A fitted model's guesses for known or invented materials (not simulated directly):

[ML-r²SCAN] HfCu4Si2Au5 (Cmmm): wavelength of the dip in reflectivity = 498 nm
[ML-r²SCAN] Ni2CuLa3 (P4/mmm): wavelength of the dip in reflectivity = 631 nm
[ML-r²SCAN] Ca6Zn23Ge (Fm-3m): wavelength of the dip in reflectivity = 573 nm
[ML-r2SCAN+rVV10] LaTiOSe2 (#129): wavelength of the dip in reflectivity = 606 nm
[ML-r²SCAN] Mn8Nb3 (#12): wavelength of the dip in reflectivity = 458 nm
[ML-r²SCAN] ScIn5 (#65): wavelength of the dip in reflectivity = 496 nm
[ML-r²SCAN] Y2HfAl3Zn4Pd6 (#6): wavelength of the dip in reflectivity = 438 nm
[ML-r²SCAN] Mo2Rh3Zn (#123): wavelength of the dip in reflectivity = 487 nm
[ML-r2SCAN+rVV10] NdAuSb2 (#129): wavelength of the dip in reflectivity = 591 nm
[ML-r²SCAN] La2Mg3Ag (#25): wavelength of the dip in reflectivity = 501 nm
[ML-r²SCAN] TaNiRhGe (#119): wavelength of the dip in reflectivity = 523 nm
[ML-r²SCAN] Mn3MgAl2O (#227): wavelength of the dip in reflectivity = 459 nm
[ML-r²SCAN] Hf2SN (P63/mmc): wavelength of the dip in reflectivity = 535 nm
[ML-r²SCAN] Pd5InCu (#123): wavelength of the dip in reflectivity = 517 nm
[ML-r2SCAN+rVV10] Ca2In5Ni2Po (#8): wavelength of the dip in reflectivity = 549 nm
[ML-r²SCAN] LaMn2Zn6 (#71): wavelength of the dip in reflectivity = 518 nm
[ML-r²SCAN] Mg2Ga2Al (#127): wavelength of the dip in reflectivity = 601 nm
[ML-r2SCAN+U] Co2Pt2O7 (#227): wavelength of the dip in reflectivity = 608 nm
[ML-r²SCAN] LiTi2Zn3 (#194): wavelength of the dip in reflectivity = 498 nm
[ML-r²SCAN] SrRhAg5 (P4/mmm): wavelength of the dip in reflectivity = 499 nm
[ML-r²SCAN] Pt2RuIn4 (R-3m): wavelength of the dip in reflectivity = 487 nm
[ML-r²SCAN] YCuPd (P-62m): wavelength of the dip in reflectivity = 499 nm
[ML-r²SCAN] ZrPtAu (#63): wavelength of the dip in reflectivity = 646 nm
[ML-r2SCAN+rVV10] La6Co5Po6N7 (R-3m): wavelength of the dip in reflectivity = 559 nm
[ML-r2SCAN+rVV10] BaSrCuAg (#160): wavelength of the dip in reflectivity = 444 nm
[ML-r²SCAN] Y21Zn14Ga29CuPd4 (#12): wavelength of the dip in reflectivity = 476 nm
[ML-r²SCAN] CoMoC2 (#166): wavelength of the dip in reflectivity = 462 nm
[ML-r²SCAN] BaRhPtGa2 (#129): wavelength of the dip in reflectivity = 522 nm
[ML-r²SCAN] WAlPt2 (I4/mmm): wavelength of the dip in reflectivity = 605 nm
[ML-r²SCAN] K4Hf4Bi2P5 (#107): wavelength of the dip in reflectivity = 544 nm
[ML-r²SCAN] AmScSe2S2Cl2 (#6): wavelength of the dip in reflectivity = 601 nm
[ML-r²SCAN] Sr2PdZn3Ge4 (#115): wavelength of the dip in reflectivity = 550 nm